| Compound | Symmetry | Method | Maximum polar LO phonon wavenumber [cm^-1] |
|---|---|---|---|
| disilicon dinitride oxide (Si2ON2) | P63/m | ML-r2SCAN meta-GGA | 1247 |